In the case of MoAg2O3, the room-temperature ML-estimated highest phonon frequency is 712 cm-1. Quick answer: MnCoPd2O6 [P21/c] has a room-temperature ML-estimated highest zone-centre phonon frequency of 620 cm-1. The ML-estimated highest zone-centre phonon frequency of Pb2KF5 at room temperature is 390 cm^-1.